These calculated values have been blurred a little, so none is exact

{"formula": "BeO", "sg": "No. 186", "case": "migration of the C(O)–V(O) pair, wurtzite, 2- charge state", "xc": "approximate HSE06", "remark": "At the highest saddle the closed shell isn't the lowest electronic state", "ΔEm for migration in the (0 0 1) plane [eV]": 5.9}
{"formula": "HfO₂", "sg": "No. 14", "case": "migration of the N(O)–V(O) pair, monoclinic, 1+ charge state", "xc": "approximate r²SCAN", "migration barrier height along [1 1̄ 0] [eV]": 2.7}
{"formula": "BAs", "sg": "No. 216", "case": "interstitial K (Kᵢ) diffusion, zinc-blende, 1+ charge state", "xc": "approximate r²SCAN", "E_mig for 3D diffusion [eV]": 1.16}
{"formula": "SiC", "sg": "F-43m", "case": "vanadium migration by the interstitial mechanism, 3C, charge 0, unpaired electrons: 5", "xc": "approximate r²SCAN", "remark": "In r2SCAN, at the highest saddle, a mostly filled level lies 0.13 eV above the host's conduction edge, so with that method's gap the defect may not hold this charge there; If the spin changes on the way, to 3 unpaired electrons, the barrier in r2SCAN could be as low as 2.88 eV; If the spin changes on the way, to 3 unpaired electrons, the barrier in HSE06 could be as low as 2.90 eV; If the spin changes on the way, to 1 unpaired electrons, the barrier in r2SCAN in the smaller cell could be as low as 3.09 eV", "E_mig for 3D diffusion [eV]": 3.68}